{"formula": "Ca6Hf5O15", "sg": "P21", "xc": "ML-r2SCAN+U", "remark": "without LO-TO splitting", "highest zone-center phonon [cm⁻¹]": 759}
{"formula": "K2F", "sg": "No. 164", "xc": "ML-DFT-r2SCAN", "phonon-limited resistivity at 300 K [μΩ cm]": 8}
{"formula": "InZnSc3", "sg": "No. 109", "xc": "ML-r2SCAN, quasi-harmonic to first order", "mean linear thermal expansion at 300 K by r2SCAN [10⁻⁶/K]": 13}
{"formula": "TiRh3–Si (111) interface, with segregated Zr", "xc": "ML-DFT-r2SCAN", "interface energy [J/m²]": -1.2}
{"formula": "a-ZrO2 with a Ni3Si metal gate", "xc": "ML-DFT-r2SCAN", "remark": "a learned potential made the glass; this method failed a lab check", "effective work function [eV]": 4.3}
{"formula": "TaLi6RbO6", "sg": "No. 1", "case": "N_O, under the most favorable growth conditions for the defect", "xc": "ML-r2SCAN with HSE06 band edges", "remark": "further charges may be stable", "formation energy with Fermi level in mid gap [eV]": 1.3}
{"formula": "Ta2Ni (211) grown on monoclinic Ga2O3 (100)", "xc": "ML-r2SCAN+rVV10", "remark": "this method failed a lab check", "work of separation [J/m²]": 2.2}
{"formula": "Ni6CaAs4", "sg": "No. 187", "xc": "ML-DFT-r2SCAN", "predicted band gap [eV]": 0.0}
{"formula": "HfZrRhPd", "sg": "P-3m1", "xc": "ML-DFT-r2SCAN", "predicted band gap [eV]": 0.0}
{"formula": "cubic ZnS (110)/HfGeO4 (103) interface", "xc": "ML-r2SCAN+rVV10 with HSE06 band edges", "valence offset (film less substrate) [eV]": 1.8}
{"formula": "a-La0.9Si0.1O0.94N0.4 on a GaN substrate", "xc": "ML-r2SCAN with hybrid band edges", "remark": "a learned potential made the glass; this method failed a lab check", "electron barrier [eV]": 0.9}
{"formula": "TaWSr (110)", "sg": "No. 74", "xc": "ML-DFT-r2SCAN", "surface energy [J/m²]": 0.9}
{"formula": "amorphous Al18Te82", "xc": "an ML model of a learned potential", "density [g/cm³]": 5.3}
{"formula": "Si0.25Ge0.65625Sn0.09375/Si0.9375Ge0.0625 heterojunction on a (001) Si substrate", "xc": "ML-HSE06 + spin-orbit coupling", "remark": "this method failed a lab check", "hole barrier from the first layer into the second [eV]": 1.0}
{"formula": "orthorhombic beta-sodium vanadyl phosphate", "xc": "ML-r2SCAN+U", "remark": "without LO-TO splitting", "highest zone-center phonon [cm⁻¹]": 1174}
{"formula": "WMg3O6", "sg": "No. 205", "xc": "ML-DFT-HSE06", "predicted band gap [eV]": 4.8}
{"formula": "SnNiF6", "sg": "No. 148", "case": "300 K", "xc": "ML-r2SCAN+U", "isotopically pure lattice thermal conductivity [W/(m K)]": 8}
{"formula": "a-HfO2 with a NiTa metal gate", "xc": "ML-DFT-r2SCAN", "remark": "a learned potential made the glass; this method failed a lab check", "effective work function [eV]": 3.9}
{"formula": "InAs0.75P0.25/Cd0.125Mg0.875Se heterojunction on a (110) GaSb substrate", "xc": "ML-HSE06 + spin-orbit coupling", "remark": "this method failed a lab check", "electron barrier from the first layer into the second [eV]": 1.0}
{"formula": "ZnBi2Se4 (100)", "sg": "No. 227", "xc": "ML-DFT-r2SCAN", "surface energy [J/m²]": 0.2}
{"formula": "a-Al11Ge55S29Sn5", "xc": "ML-r2SCAN+rVV10", "remark": "a learned potential made the glass", "formation energy [eV/atom]": -0.3}
{"formula": "Cs2PdBr6O18", "sg": "No. 2", "xc": "ML-DFT-r2SCAN", "formation energy [eV per atom]": -0.2}
{"formula": "Sc3Si2 (211)", "sg": "No. 127", "xc": "ML-RPBE", "adsorption energy of CO by RPBE [eV]": -2.3}
{"formula": "a-SiO2 with a FeGa metal gate", "xc": "ML-DFT-r2SCAN", "remark": "a learned potential made the glass", "unrelaxed work of separation [J/m²]": 0.2}
{"formula": "a-TbO1.29N0.14 on a 4H-SiC substrate", "xc": "ML-r2SCAN with hybrid band edges", "remark": "a learned potential made the glass; this method failed a lab check; 4f levels left out", "electron barrier [eV]": -0.2}
{"formula": "RuLa4Br2", "sg": "C2/m", "xc": "ML-DFT-HSE06", "predicted band gap [eV]": 0.0}
{"formula": "Na8Ga7RhSe8O8", "sg": "P1", "case": "(-111) surface", "xc": "ML-DFT-r2SCAN", "surface energy [J/m²]": 0.5}
{"formula": "Te2S", "sg": "No. 4", "xc": "ML-r2SCAN+rVV10", "hole mass [m_e]": 0.5}
{"formula": "Ga4Mg3Ca3O12", "sg": "No. 64", "xc": "ML-r2SCANh", "remark": "without LO-TO splitting", "highest zone-center phonon [cm⁻¹]": 775}
{"formula": "Cu (100) grown on Na3As (10-10), coincidence cell 2", "xc": "ML-r2SCAN+rVV10", "remark": "this method failed a lab check", "work of separation [J/m²]": 0.9}
{"formula": "Rb4HfNpPbS7", "sg": "R3", "xc": "ML-r2SCAN+rVV10", "bulk modulus [GPa]": 40}
{"formula": "W2AcNaO8 (100)", "sg": "No. 102", "xc": "ML-DFT-r2SCAN", "ionization energy [eV]": 7.2}